MoRe on amorphous ZrO2 with 7 O/nm² between them | ML-r2SCAN meta-GGA (remark: a learned potential made the glass) | work of separation W_sep without relaxation: 2.90 J/m2
Mn [P4132], dilute As solute | ML-r2SCAN meta-GGA | impurity solution energy relative to its pure element: -0.61 eV
I-43m Li3NbO4(100) on Fd-3m La2Sn2O7(100) | ML-r2SCAN+rVV10 (remark: this method failed a lab check) | work of separation per unit area: 1.32 J/m2
amorphous Si18Ge10Te26Se46 | ML-HSE06 hybrid DFT (remark: a learned potential made the glass) | estimated gap without tail states: 2.00 eV